Rough figures, taken from calculations and perturbed at random

approximate hybrid DFT (HSE06) predicts that the (C_B + V_N) complex in c-BN (remark: C_B–v_N(-2) can rearrange into a lower defect; the host may rearrange around C_B–v_N(-2); C_B–v_N can rearrange into a lower defect; v_N can rearrange into a lower defect) has a binding energy (positive if they attract) (Fermi level at the conduction band's bottom) of 3.31 eV.
approximate hybrid DFT (HSE06) predicts that O on N's site next to a vacancy of N in β-Si3N4 (P63/m) (remark: O_N–v_N(+4) may not be converged; at or just beyond a band edge in HSE06) has a transition level above valence band (+4/+2) of 0.3 eV.
approximate hybrid DFT (HSE06) gives the (V_Al + H_i) complex in zinc-blende AlAs (F-43m, no. 216) (remark: v_Al–H_i can rearrange into a lower defect; v_Al can rearrange into a lower defect) a binding energy (positive if they attract) (v_Al(-1) + H_i(-1) → v_Al–H_i(-2)) of 2.39 eV.
approximate hybrid DFT (HSE06) gives O on F's site next to interstitial F in CaF2 (Fm-3m) (remark: O_F–F_i(+2) has rearranged away from the named sites; the host may rearrange around O_F(+2)) a binding energy (positive if they attract) (O_F(+2) + F_i(0) → O_F–F_i(+2)) of 1.16 eV.
approximate DFT (r2SCAN) gives Sb interstitial migration in bixbyite Sc2O3 (Ia-3, no. 206) (charge state +1) a migration barrier (in all three dimensions) of 2.76 eV.
approximate hybrid DFT (HSE06) predicts that the (Sr_Hf + Y_Hf) complex in ZrHfO4 (Pc, no. 7) (an ordered alloy) has a binding energy (positive if they attract) (Sr_Hf(0) + Y_Hf(-1) → Sr_Hf–Y_Hf(-1)) of 0.15 eV.
approximate hybrid DFT (HSE06) predicts that the (F_O + H_i) complex in ferroelectric orthorhombic HfO2 has a binding energy (positive if they attract) (between neutral defects) of 3.19 eV.
approximate hybrid DFT (HSE06) predicts that the (Cl_S + Mo_W) complex in 2H-WS2 (remark: at or just beyond a band edge in HSE06) has a transition level above valence band (0/-1) of 1.32 eV.
approximate hybrid DFT (HSE06) predicts that C on N's site next to Mn on Ga's site in wurtzite GaN (P63mc) has a transition level below conduction band (-1/-2) of 0.31 eV.
approximate hybrid DFT (HSE06) gives Nb on Zr's site next to interstitial F in monoclinic ZrO2 (P21/c) (remark: Nb_Zr–F_i can rearrange into a lower defect) a transition level above valence band (+1/0) of 1.15 eV.
approximate hybrid DFT (HSE06) gives the (Ga_As + S_As) complex in zinc-blende GaAs a binding energy (positive if they attract) (Ga_As(-2) + S_As(+1) → Ga_As–S_As(-1)) of 0.36 eV.
approximate hybrid DFT (HSE06) gives the (Ti_Al + Zr_Al) complex in α-Al2O3 (R-3c, no. 167) a transition level above valence band (0/-1) of 6.41 eV.
approximate hybrid DFT (HSE06) gives N on O's site next to Y on Zr's site in ZrSiO4 (I41/amd) (remark: the host may rearrange around N_O–Y_Zr(+1)) a transition level above valence band (+1/0) of 1.61 eV.
approximate hybrid DFT (HSE06) predicts that Cl on C's site next to interstitial F in 4H-SiC (P63mc) has a binding energy (positive if they attract) (Cl_C(+1) + F_i(-1) → Cl_C–F_i(0)) of 1.48 eV.
approximate hybrid DFT (HSE06) predicts that the (Hf_Ge + V_O) complex in alpha-quartz GeO2 (P3121, no. 152) has a binding energy (positive if they attract) (Hf_Ge(0) + v_O(0) → Hf_Ge–v_O(0)) of -0.4 eV.
approximate hybrid DFT (HSE06) gives Ge-vacancy-assisted migration of Ge-site B in diamond-cubic Ge (Fd-3m, no. 227) (charge state -1) (remark: At the lowest form or the saddle a carrier is only weakly bound, and spreads over much of the supercell) a migration barrier (in all three dimensions) of 2.59 eV.
approximate hybrid DFT (HSE06) predicts that F on O's site next to Ge on Y's site in cubic Y2O3 (Ia-3) has a binding energy (positive if they attract) (F_O(+1) + Ge_Y(-1) → F_O–Ge_Y(0)) of 0.96 eV.
approximate hybrid DFT (HSE06) gives Ge interstitial migration in zircon-type HfSiO4 (I41/amd, no. 141) (charge state 0) (remark: The lowest form's or the saddle's largest moves, in the smaller cell and then in HSE06, add up to over 0.8 Å, so HSE06's value is less sure) a migration barrier (along [0 0 1]) of 0.21 eV.
approximate hybrid DFT (HSE06) gives the (As_Si + O_i) complex in diamond cubic Si (Fd-3m, no. 227) a binding energy (positive if they attract) (Fermi level at the conduction band's bottom) of -0.08 eV.
approximate hybrid DFT (HSE06) gives the (V_O + V_O) complex in antiferrodistortive TiSrO3 (remark: sensitive to the host's soft mode; the perfect host can distort, which the reference lacks; v_O–v_O(+4) may not be converged) a binding energy (positive if they attract) (Fermi level at mid-gap) of -0.2 eV.
approximate hybrid DFT (HSE06) predicts that P on Si's site next to a vacancy of Si in alpha-quartz SiO2 (P3221) (remark: P_Si–v_Si(-3) may not be converged; v_Si(-4) may not be converged) has a binding energy (positive if they attract) (P_Si(+1) + v_Si(-4) → P_Si–v_Si(-3)) of 3.78 eV.
approximate DFT (r2SCAN) predicts that O-vacancy-assisted migration of O-site N in bixbyite In2O3 (Ia-3, no. 206) (charge state +1) has a migration barrier (in all three dimensions) of 2.27 eV.
approximate DFT (r2SCAN) gives Al-vacancy-assisted migration of Al-site In in wurtzite AlN (P63mc, no. 186) (charge state -3) a migration barrier (within the (0 0 1) plane) of 2.32 eV.
approximate DFT (r2SCAN) predicts that Si interstitial migration in garnet Al5Y3O12 (Ia-3d, no. 230) (charge state +4) has a migration barrier (in all three dimensions) of 1.54 eV.
approximate hybrid DFT (HSE06) gives the (S_C + S_C) complex in diamond (C) a binding energy (positive if they attract) (S_C(0) + S_C(+1) → S_C–S_C(+1)) of 1.36 eV.
approximate hybrid DFT (HSE06) predicts that Al on Ti's site in rutile TiO2 (P42/mnm) (remark: sensitive to the host's soft mode) has a transition level above valence band (+1/0) of 0.79 eV.
approximate hybrid DFT (HSE06) gives the (O_P + Se_P) complex in zinc-blende InP (F-43m, no. 216) a binding energy (positive if they attract) (O_P(+1) + Se_P(+1) → O_P–Se_P(+2)) of 0.02 eV.
approximate hybrid DFT (HSE06) predicts that the (Al_Zn + V_Se) complex in zinc-blende ZnSe has a binding energy (positive if they attract) (Al_Zn(+1) + v_Se(+2) → Al_Zn–v_Se(+3)) of -1.31 eV.
approximate hybrid DFT (HSE06) predicts that Sn-vacancy-assisted migration of Sn-site Mg in rutile SnO2 (P42/mnm, no. 136) (charge state -6) (remark: r2SCAN's barrier changed by -0.51 eV from the smaller supercell to the larger, so it may not be converged in the cell's size; The guest and the vacancy have formal charges of one sign, so they may repel, and be kept together only by the definition; In r2SCAN a form with the empty site further from the guest, or the host further rearranged, lies up to 1.0 eV below the lowest compact form; In r2SCAN, at the lowest form, a mostly filled level lies 0.35 eV above the host's conduction edge, so with that method's gap the defect may not hold this charge there) has a migration barrier (in all three dimensions) of 1.37 eV.
approximate hybrid DFT (HSE06) predicts that Sb on Si's site next to a vacancy of Ge in zinc-blende SiGe (F-43m) (an ordered alloy) (remark: Sb_Si–v_Ge(0) can rearrange into a lower defect; Sb_Si–v_Ge(-1) can rearrange into a lower defect; Sb_Si–v_Ge can rearrange into a lower defect) has a transition level above valence band (0/-1) of 0.54 eV.